Compound	Symmetry	Functional	Predicted bandgap energy [eV]
Au₂BaSSe₃Si	P1	ML-HSE06	1.47
AlN₅Si₃	P2₁/m	ML-HSE06	4.39
Ba3CeSn6Ir2BrO15	P3m1	ML-HSE06	2.08
Mg16Ta7InN24	Pm	ML-HSE06	1.69